Rough figures, taken from calculations and perturbed at random

formula	space group	system	method	result
diamond cubic Si	Fd-3m	complex of Al replacing a Si atom and an Al_Si substitution	approximate HSE06	binding energy for E_F pinned at mid-gap -0.59 eV
monoclinic HfO2	-	nearest-neighbour pair of the Ta-on-Hf substitution and C on the O sublattice	approximate HSE06	reaction energy gain for C_O(+2) + Ta_Hf(+1) → C_O–Ta_Hf(+3) 0.7 eV